Learned estimates of DFT results for materials that may not exist (not calculations).

Pb2CrO2(SbO4) [C2/m], (201)-oriented surface by ML-r²SCAN → isotropic surface stress f (tensile positive) 0.6 N/m
Zr2Ir4AlCa3 [P-4m2] by ML-r²SCAN → visible light transmission (VLT) through a 10 nm film 28 %
Y4AsTe2Se (20-1) [P2/m] by ML-r²SCAN → isotropic surface stress f (tensile positive) 1.6 N/m
Pd5Rh3 [I-4m2] by ML-r²SCAN → Young's modulus 210 GPa